Approximate values from a learned model for known or invented materials (not simulated directly).

Calculations on ZnSe (001) with a Ca overlayer with ML-DFT-r2SCAN yield an interface energy of -4.67 J/m².